Here we consider K3Ag(TeO4)2, which has an ML-estimated band gap of 2.7 eV.

Here we consider H7RuCl5O7, which has an ML-estimated band gap of 2.5 eV.

Here we consider EuGe2O2N2, which has an ML-estimated band gap of 2.1 eV.

Here we consider HgIF, which has an ML-estimated band gap of 3.1 eV.